# Machine-learning estimates for materials that may not exist (not first-principles results)

Re in Im-3m, dilute F solute by ML-DFT (r2SCAN) => heat of solution with respect to the pure elemental solute 0.7 eV
Sb (antimony) in R-3m, #166, dilute solid solution of silver by ML-r2SCAN+rVV10 => heat of solution with respect to the pure elemental solute 0.9 eV
Ni (nickel) in P63/mmc, #194, dilute solid solution of silicon by ML-DFT (r2SCAN) => heat of solution with respect to the pure elemental solute -1.5 eV
bcc strontium, dilute solid solution of scandium by ML-DFT (r2SCAN) => heat of solution with respect to the pure elemental solute 1.0 eV